Estimates for ideal, clean interfaces

Pd(001)/thortveitite-type Sc2Si2O7(110) was studied in ML-r²SCAN+rVV10 (remark: this method failed a lab check: a work of adhesion's change between two substrates), where its work of separation equals 0.98 J/m². YSi(001) on a ZrSi(111) substrate was studied in ML-r²SCAN+rVV10, where its work of separation equals 1.94 J/m². Within ML-r²SCAN+rVV10, Ta(100) on a Ca4As2O(103) substrate (remark: this method failed a lab check: work of separation) is found to have a work of separation of 1.81 J/m². Within ML-r²SCAN+rVV10, CoSi2(110) on a FeS2(100) substrate (remark: this method failed a lab check: work of separation) is found to have a work of separation of 1.63 J/m². CaZrO3(001) on a CaCN2(11-20) substrate was studied in ML-r²SCAN+rVV10, where its work of separation equals 1.35 J/m². Fm-3m ThSe(100) on Immm V3B4(001) was studied in ML-r²SCAN+rVV10, where its work of separation equals 2.51 J/m². TiAl3(001) on a SnS2(0001) substrate was studied in ML-r²SCAN+rVV10 (remark: this method failed a lab check: work of separation), where its work of separation equals 2.53 J/m². I4/mcm V5Si3(100) on I4/mmm Rb2CaH4(001) was studied in ML-r²SCAN+rVV10 (remark: this method failed a lab check: work of separation), where its work of separation equals 0.74 J/m². BaPd(111) on a Ni3N(11-21) substrate was studied in ML-r²SCAN+rVV10, where its work of separation equals 2.35 J/m². YPt3(110) on a BeS(110) substrate was studied in ML-r²SCAN+rVV10 (remark: this method failed a lab check: work of separation), where its work of separation equals 1.69 J/m². Within ML-r²SCAN+rVV10, P63/mcm Hf5Ge3(10-11) on P63/mmc Mo2GaC(0001) is found to have a work of separation of 4.17 J/m². Within ML-r²SCAN+rVV10, TiAl(001) on a ThNi2(0001) substrate is found to have a work of separation of 4.98 J/m². Within ML-r²SCAN+rVV10, Fm-3m Co(111) on P-6c2 BaTiSi3O9(0001) (remark: this method failed a lab check: work of separation) is found to have a work of separation of 1.62 J/m². Within ML-r²SCAN+rVV10, CoCr2O4(100) on a Ba2CaWO6(001) substrate is found to have a work of separation of 2.18 J/m². Within ML-r²SCAN+rVV10, AlF3(11-20) on a LaInO3(100) substrate is found to have a work of separation of 1.43 J/m². Pd4Se(001) on a SrO(100) substrate was studied in ML-r²SCAN+rVV10 (remark: this method failed a lab check: work of separation), where its work of separation equals 1.82 J/m². V2AlC(0001) on an Ir3Si(001) substrate was studied in ML-r²SCAN+rVV10, where its work of separation equals 6.47 J/m². V2C(010) on an Al2TiO5(010) substrate was studied in ML-r²SCAN+rVV10 (remark: this method failed a lab check: work of separation), where its work of separation equals 2.06 J/m². YSb(100) on a SrZrN2(10-14) substrate was studied in ML-r²SCAN+rVV10 (remark: this method failed a lab check: work of separation), where its work of separation equals 0.8 J/m². Ru5Si3(010) on a TiB2(10-12) substrate was studied in ML-r²SCAN+rVV10, where its work of separation equals 4.88 J/m². Pm-3m Cu3Au(110) on P4/nmm SrHCl(001) was studied in ML-r²SCAN+rVV10 (remark: this method failed a lab check: work of separation), where its work of separation equals 0.46 J/m². V(110) on a MgIn2S4(100) substrate was studied in ML-r²SCAN+rVV10 (remark: this method failed a lab check: work of separation), where its work of separation equals 2.52 J/m². Within ML-r²SCAN+rVV10, SmRh(111) on a Pt2B(0001) substrate is found to have a work of separation of 3.58 J/m². Within ML-r²SCAN+rVV10, Ti3AlC(111) on a Hf3Si2(111) substrate is found to have a work of separation of 4.34 J/m². Within ML-r²SCAN+rVV10, V(110)/niobium monoxide-type NbO(110) (remark: this method has passed no lab check, and failed one on pairs that react) is found to have a work of separation of 4.08 J/m². Within ML-r²SCAN+rVV10, Sb(0001)/rock salt-type NbN(110) (remark: this method has passed no lab check, and failed one on pairs that react) is found to have a work of separation of 1.35 J/m². Within ML-r²SCAN+rVV10, ZrH2(101) on a tetragonal MoO2(100) substrate is found to have a work of separation of 1.91 J/m². ZnSiN2(100) on a RbN3(100) substrate was studied in ML-r²SCAN+rVV10, where its work of separation equals 0.84 J/m². Within ML-r²SCAN+rVV10, ZrTe5(010) on a Pt(100) substrate is found to have a work of separation of 1.8 J/m². TaAs(101) on a ScSi(001) substrate was studied in ML-r²SCAN+rVV10, where its work of separation equals 2.18 J/m². Within ML-r²SCAN+rVV10, Pmmn Ag3Sn(021) on P4/mbm Nb3B2(110) is found to have a work of separation of 3.08 J/m². Within ML-r²SCAN+rVV10, Co2FeAl(110) on a CoGa(110) substrate is found to have a work of separation of 4.69 J/m².